According to an ML model of a dielectric-dependent hybrid + spin-orbit coupling, the junction between β-AlGaO<sub>3</sub> and β-Ga<sub>2</sub>O<sub>3</sub>, coherently strained to (010)-oriented β-Al<sub>0.75</sub>Ga<sub>1.25</sub>O<sub>3</sub> (remark: this method failed a lab check) has a valence band offset ΔE<sub>v</sub> (positive if lower in β-Ga<sub>2</sub>O<sub>3</sub>) of -0.01 eV.
At the ML-HSE06 level, a Cu antisite on the Rh site (Cu<sub>Rh</sub>) in CuRhSnS<sub>4</sub> in P4<sub>1</sub>22 (remark: further charges may be stable) shows a (+/0) charge transition level above the VBM of 0.01 eV.
At the ML-r²SCAN+rVV10 level, a rhombohedral Al<sub>2</sub>O<sub>3</sub>(0001)/CaWO<sub>4</sub>(112) junction (remark: this method failed a lab check) shows a work of separation W<sub>sep</sub> of 1.26 J/m^2.
According to ML-r²SCAN, quasi-harmonic to first order, NaIF<sub>6</sub> in R-3 has an average linear CTE at room temperature (r2SCAN) of 33.1 10⁻⁶/K.